Estimates, from a fitted model

For each compound: ML-estimated refractive index; ML-estimated ΔH_f [eV/atom]
Na2PbCl6, 1.73 -1.4
Na2H2SO5 (P2_1, #4), 1.46 -1.7
R-3c Sc0.7In0.3BO3, 1.84 -3.0
As3H5NO10Sm (P-1, #2), 1.72 -1.5
Si2Mo4Sb6O25, 2.24 -1.9
N2H8SeCl6, 1.76 -0.41
Ca2MgFe(CS3)4, 2.17 -0.71
ErCrSeO6, 1.98 -2.2